crystal, symmetry, method, predicted band-gap energy [eV]
Au5 Ba2 F29 Ga2 Sc1, "P-4m2, No. 115", ML-r²SCAN, 0.00
La2Co2Ga, R-3m, ML-r2SCAN+rVV10, 0.00
Br2 Co1 Ga3 Y2, "Pbcm, No. 57", ML-r²SCAN, 0.00
Ba15 Bi1 Cu8 O48 W8, "Pm, No. 6", ML-r2SCAN+U, 0.71
Bi31 Fe1 O1 V32, "Pm, No. 6", ML-r2SCAN+rVV10, 0.00
C2 Fe4 La1 Rh4 Y1, "R-3m, No. 166", ML-r²SCAN, 0.00
Gd3 Pd2 Tl3, "P4/mnc, No. 128", ML-r²SCAN, 0.00
Ti(SO4)2, R3, ML-r²SCAN, 2.79
PtTe5, P21/m, ML-r2SCAN+rVV10, 0.00
LiCaP3O9, P-1, ML-r2SCAN+rVV10, 6.54
Y18PtMo5O36, P-3, ML-r2SCAN+U, 1.45
Ge6 La11 Ni4, "C2/m, No. 12", ML-r²SCAN, 0.00